Machine-learning estimates, not calculations

Calculations on LiBr(100) deposited on Na3AgO2(001) with ML-predicted r2SCAN+rVV10 yield a W_sep of 0.4 J/m^2.
With ML-predicted r2SCAN+rVV10, we obtain for VFeSb(110) deposited on rhombohedral MoS2(0001) a W_sep of 0.8 J/m^2.